Surrogate-model predictions

1. argutite (germanium(IV) oxide), B–Ti defect pair (B_Ge–Ti_Ge): ML-estimated DFT-HSE06 binding energy (positive if they attract) (Fermi level at the conduction band's bottom) 0.15 eV
2. ferroelectric orthorhombic hafnium(IV) oxide, K–O defect pair (K_Hf–O_i): ML-predicted DFT-HSE06 binding energy (positive if they attract) (K_Hf(+1) + O_i(0) → K_Hf–O_i(+1)) 1.75 eV
3. 2H-MoS2 in P63/mmc, P on S's site next to Y on Mo's site: estimated DFT-HSE06 binding energy (positive if they attract) (P_S(-1) + Y_Mo(-2) → P_S–Y_Mo(-3)) -0.95 eV
4. cubic Cu2O (red copper oxide) in No. 224, Zr–Li defect pair (Zr_Cu–Li_i): surrogate DFT-HSE06 binding energy (positive if they attract) (Zr_Cu(0) + Li_i(+1) → Zr_Cu–Li_i(+1)) 0.24 eV
5. wurtzite ZnO in P63mc, B on Zn's site next to Y on Zn's site: ML-predicted DFT-HSE06 binding energy (positive if they attract) (Fermi level at mid-gap) -0.21 eV
6. Ge (germanium), In–Pd defect pair (In_Ge–Pd_Ge): estimated DFT-HSE06 binding energy (positive if they attract) (between neutral defects) 0.76 eV
7. baddeleyite (zirconium(IV) oxide), Ta–Zr defect pair (Ta_Zr–Zr_O): ML-estimated DFT-HSE06 binding energy (positive if they attract) (Ta_Zr(0) + Zr_O(-2) → Ta_Zr–Zr_O(-2)) 1.17 eV
8. Si (elemental silicon), Al–Be defect pair (Al_Si–Be_i): estimated DFT-HSE06 binding energy (positive if they attract) (between neutral defects) 1.22 eV
9. β-gallium sesquioxide, Hf–W defect pair (Hf_Ga–W_Ga): ML-DFT-HSE06 binding energy (positive if they attract) (Fermi level at the host's own trapped hole's level) -2.22 eV
10. InP (indium monophosphide), B–C defect pair (B_In–C_P): ML-estimated DFT-HSE06 binding energy (positive if they attract) (B_In(0) + C_P(-1) → B_In–C_P(-1)) -0.23 eV
11. α-quartz silicon(IV) oxide in No. 154, Lu–vacancy defect pair (Lu_Si–V_Si): estimated DFT-HSE06 binding energy (positive if they attract) (Lu_Si(-1) + v_Si(-2) → Lu_Si–v_Si(-3)) 1.05 eV
12. AlN (aluminium nitride), K–S defect pair (K_Al–S_N): ML-predicted DFT-HSE06 binding energy (positive if they attract) (between neutral defects) 4.73 eV
13. hexagonal lanthanum sesquioxide in No. 164, W–vacancy defect pair (W_La–V_O): surrogate DFT-HSE06 binding energy (positive if they attract) (W_La(-1) + v_O(0) → W_La–v_O(-1)) 0.96 eV
14. corundum (aluminum(III) oxide), Ba–W defect pair (Ba_Al–W_Al): surrogate DFT-HSE06 binding energy (positive if they attract) (Ba_Al(-1) + W_Al(+2) → Ba_Al–W_Al(+1)) 1.21 eV
15. wurtzite GaN in P63mc, In on Ga's site next to Y on Ga's site: surrogate DFT-HSE06 binding energy (positive if they attract) (Fermi level at mid-gap) -0.05 eV
16. 3C-SiC in F-43m, B on Si's site next to interstitial Ni: ML-DFT-HSE06 binding energy (positive if they attract) (B_Si(-1) + Ni_i(0) → B_Si–Ni_i(-1)) 0.69 eV
17. tetragonal rutile tin(IV) oxide, Se–N defect pair (Se_O–N_i): surrogate DFT-HSE06 binding energy (positive if they attract) (between neutral defects) -0.08 eV
18. zinc-blende Si0.5Ge0.5, B–Mg defect pair (B_Ge–Mg_Si), atomically ordered alloy: estimated DFT-HSE06 binding energy (positive if they attract) (Fermi level at the conduction band's bottom) -0.54 eV
19. monoclinic ordered Hf0.5Zr0.5O2 in No. 7, Ta–N defect pair (Ta_Zr–N_i), atomically ordered alloy: estimated DFT-HSE06 binding energy (positive if they attract) (Fermi level at the host's own trapped hole's level) -0.94 eV
20. β-Si3N4 in P63/m, B on Si's site next to C on N's site: estimated DFT-HSE06 binding energy (positive if they attract) (between neutral defects) 1.9 eV
21. rhombohedral perovskite lanthanum aluminium oxide, Hf–Ti defect pair (Hf_Al–Ti_Al): estimated DFT-HSE06 binding energy (positive if they attract) (Fermi level at the valence band's top) -0.04 eV
22. zinc-blende AlAs in F-43m, Sn on Al's site next to a vacancy of As: estimated DFT-HSE06 binding energy (positive if they attract) (Fermi level at the conduction band's bottom) 1.68 eV
23. 2H-tungsten(IV) sulfide in No. 194, Ca–vacancy defect pair (Ca_W–V_S): ML-DFT-HSE06 binding energy (positive if they attract) (Ca_W(-2) + v_S(0) → Ca_W–v_S(-2)) 0.54 eV
24. ZnSe (zinc monoselenide), F–Ti defect pair (F_Se–Ti_Zn): estimated DFT-HSE06 binding energy (positive if they attract) (F_Se(+1) + Ti_Zn(+2) → F_Se–Ti_Zn(+3)) -0.59 eV